compound	space group	functional	predicted band-gap energy [eV]
Al7CuGe3O18	P3	ML-HSE	2.57
SrNiRuO6	C2	ML-HSE	1.33